Neither calculated nor measured, every value below is a machine-learned model's estimate of what the named method would find. Some random noise has been added.

Checked the ML-r²SCAN interface segregation energy (lowest-energy interface site minus semiconductor bulk site) for Ga substituting for Si at the plane of contact between GdSi2 and Si(110) (remark: an idealized interface) and got -0.88 eV.
Turning to substitutional P on the Si site placed at the ZrW2-on-Si(110) interface (remark: an idealized interface), the ML-r²SCAN interfacial segregation energy amounts to about -1.5 eV.
Here the segregation energy (final minus initial energy as the dopant leaves the semiconductor interior for the best interface site) for the Ga_Si substitutional defect at the interface that Si(110) forms with Zn (remark: an idealized interface) is given by ML-r²SCAN as -1.0 eV.
The dopant segregation energy (positive if the dopant prefers the semiconductor interior to every interface site) for As on a host lattice site where a-Ho0.7Si0.3O1.41N0.16 meets Ge(100) (remark: an idealized interface; a learned potential made the glass), according to ML-r²SCAN, is -0.3 eV.
The value we adopt for the ML-r²SCAN best-site segregation energy (interface minus semiconductor interior) of Ga at a site normally held by Si placed at the Rh-on-Si(100) interface (remark: an idealized interface) is -0.59 eV.
According to ML-r²SCAN, the dopant segregation energy for an extra Pd atom between lattice sites at the interface that Ge(100) forms with VRh3 (remark: an idealized interface) equals about -1.9 eV.
